Estimated by a model fitted to DFT

Within ML-estimated r²SCAN+rVV10, Pnma TiB(210) on Pnnm CaBr2(100) (remark: this method failed a lab check: work of separation) is found to have a work of separation W_sep of 0.69 J m⁻².
Fm-3m YH2(110) on P4/mbm Ta3B2(110) was studied in ML-estimated r²SCAN+rVV10, where its work of separation W_sep equals 2.51 J m⁻².
RuB2(100) grown on BaAg5(10-10) was studied in ML-estimated r²SCAN+rVV10, where its work of separation W_sep equals 2.34 J m⁻².
P63/mmc ZrNi3(10-10) on Fm-3m CeO2(111) was studied in ML-estimated r²SCAN+rVV10 (remark: this method failed a lab check: work of separation), where its work of separation W_sep equals 2.16 J m⁻².
Within ML-estimated r²SCAN+rVV10, Ir(100) grown on Mo3Si(100) is found to have a work of separation W_sep of 5.45 J m⁻².
Pmmn Cu3Sn(001) on P-3m1 La2O2Se(01-11) was studied in ML-estimated r²SCAN+rVV10 (remark: this method failed a lab check: work of separation), where its work of separation W_sep equals 0.67 J m⁻².
Pm-3m YAg(100) on I-42d ZnSnSb2(100) was studied in ML-estimated r²SCAN+rVV10 (remark: this method failed a lab check: work of separation), where its work of separation W_sep equals 2.11 J m⁻².
NaI(100) grown on Gd2Ti2O7(100) was studied in ML-estimated r²SCAN+rVV10, where its work of separation W_sep equals 0.41 J m⁻².
Pnnm PtGe2(010) on Fd-3m C(100) was studied in ML-estimated r²SCAN+rVV10 (remark: this method failed a lab check: work of separation), where its work of separation W_sep equals 4.11 J m⁻².
Y2BiO2(001) grown on MgSiAs2(001) was studied in ML-estimated r²SCAN+rVV10 (remark: this method failed a lab check: work of separation), where its work of separation W_sep equals 2.26 J m⁻².
Within ML-estimated r²SCAN+rVV10, Nb3Te(111) grown on TiW(111) [bcc (111)] is found to have a work of separation W_sep of 4.94 J m⁻².
LaZn(111) grown on OsAl2(110) was studied in ML-estimated r²SCAN+rVV10 (remark: this method failed a lab check: work of separation), where its work of separation W_sep equals 2.72 J m⁻².